Within ML-r²SCAN, RbUO3Cl (P21/m) (remark: without LO-TO splitting) is found to have a highest zone-center phonon of 845 cm-1. SrLa2O4 (Pnma) was studied in ML-r²SCAN (remark: without LO-TO splitting), where its highest zone-center phonon equals 558 cm-1. Ni27Pd9Pt4 (C2) was studied in ML-r²SCAN (remark: without LO-TO splitting), where its highest zone-center phonon equals 284 cm-1. Cu3Ta7O19 (Cmc21) was studied in ML-r2SCAN+U (remark: without LO-TO splitting), where its highest zone-center phonon equals 955 cm-1.